Properties predicted by machine learning for known or invented materials (not simulated directly):

ML-DFT (r2SCAN) run on InBiHf2O7 (indium bismuth hafnium oxide) (P3121, #152) finished: bulk elastic modulus = 165 GPa